Surrogate-model predictions

| formula | theory | remark | ideal work of separation [J/m²] |
|---|---|---|---|
| film of tetragonal Sn(101) on cubic TbZn(110) | surrogate r2SCAN+rVV10 | - | 1.92 |
| film of tetragonal Sn(110) on tetragonal NbP(101) | surrogate r2SCAN+rVV10 | - | 1.94 |
| Fm-3m Au(110) on R-3m SrZrN2(10-14) | surrogate r2SCAN+rVV10 | this method failed a lab check: work of separation | 1.47 |
| film of tetragonal FePt(001) on rhombohedral NaRhO2(10-14) | surrogate r2SCAN+rVV10 | this method failed a lab check: work of separation | 2.47 |
| film of cubic LaB6(111) on orthorhombic YGe3(001) | surrogate r2SCAN+rVV10 | - | 1.43 |
| interface between Rh(001) and NiGe(011) | surrogate r2SCAN+rVV10 | this method has passed no lab check, and failed one on pairs that react | 3.73 |
| film of orthorhombic Nb2C(100) on monoclinic ScNbO4(010) | surrogate r2SCAN+rVV10 | this method failed a lab check: work of separation | 2.13 |
| film of orthorhombic RuB2(100) on trigonal TiTe2(0001) | surrogate r2SCAN+rVV10 | - | 1.01 |